# Output of a DFT surrogate for real and hypothetical materials

Crystal & Symmetry & Case & Functional & Formation energy [eV] \\
\hline
TaNb5Rh2 & P-4m2 & neutral Ta vacancy, Ta-rich & ML-r2SCAN meta-GGA & 3.3 \\
Y3SnSe2 & C2/m & neutral Y vacancy, Y-rich & ML-r2SCAN meta-GGA & 2.1 \\
YSO$_2$ & P6$_3$/mmc, hexagonal & neutral missing O atom, O-rich & ML-r2SCAN meta-GGA & 4.1 \\
BaCe$_2$Ru$_4$O$_{11}$ & P6$_3$mc, hexagonal & neutral missing O atom, O-rich & ML-r2SCAN meta-GGA & 3.6 \\
Cr$_2$SiO$_4$ & Pnma, orthorhombic & neutral missing Si atom, Si-rich & ML-r²SCAN+U & 4.8 \\
LaCr$_2$C$_3$ & R$\bar{3}$m, rhombohedral & neutral missing C atom, C-rich & ML-r2SCAN meta-GGA & 0.7 \\
La$_4$Ru$_6$Pt$_7$W$_6$Au & Cm, monoclinic & neutral missing Pt atom, Pt-rich & ML-r2SCAN meta-GGA & 2.6 \\
Al$_2$ZrO$_4$(CO$_3$) & Pmmn, orthorhombic & neutral missing O atom, O-rich & ML-r2SCAN meta-GGA & 4.8 \\
MgMn$_2$ & Fd$\bar{3}$m, cubic & neutral missing Mg atom, Mg-rich & ML-r2SCAN meta-GGA & 2.0 \\
Hf$_4$In$_{15}$MoN$_{20}$ & P4/m, tetragonal & neutral missing N atom, N-rich & ML-r2SCAN meta-GGA & 0.2 \\
Ge$_4$Ni$_2$O & Fd$\bar{3}$m, cubic & neutral missing Ni atom, Ni-rich & ML-r2SCAN meta-GGA & 1.4 \\
MgB9C & R-3m & neutral C vacancy, C-rich & ML-r2SCAN meta-GGA & 3.3 \\
Sb$_6$MoO$_{12}$ & R$\bar{3}$, rhombohedral & neutral missing O atom, O-rich & ML-r2SCAN meta-GGA & 3.1 \\
ZrTi$_4$WO$_{13}$ & C2/m, monoclinic & neutral missing O atom, O-rich & ML-r²SCAN+U & 4.2 \\
Y$_3$AuIn$_2$ & P4/mmm, tetragonal & neutral missing Y atom, Y-rich & ML-r2SCAN meta-GGA & 1.5 \\
NiGeS$_3$ & C2/m, monoclinic & neutral missing S atom, S-rich & ML-r2SCAN meta-GGA & 1.7 \\
RhPdSi2 & P21/m & neutral Rh vacancy, Rh-rich & ML-r2SCAN meta-GGA & 3.0 \\
Au3AlO2 & R-3m & neutral Al vacancy, Al-rich & ML-r2SCAN meta-GGA & 8.4 \\
Ca9AlPd5 & F-43m & neutral Ca vacancy, Ca-rich & ML-r2SCAN meta-GGA & 1.3 \\
Fe$_2$WO$_6$ & P321, trigonal & neutral missing O atom, O-rich & ML-r²SCANh & 3.8 \\
Y2Zn2O5 & R-3m & neutral Zn vacancy, Zn-rich & ML-r2SCAN meta-GGA & 5.3 \\
Ti$_3$Zn$_4$Pd$_3$Rh & P4/mmm, tetragonal & neutral missing Pd atom, Pd-rich & ML-r2SCAN meta-GGA & 1.9 \\
Na2ZnSi2S6 & Cc & neutral S vacancy, S-rich & ML-r²SCAN+rVV10 & 2.5 \\
CsAuPuS3 & Cmcm & neutral S vacancy, S-rich & ML-r2SCAN meta-GGA & 1.8 \\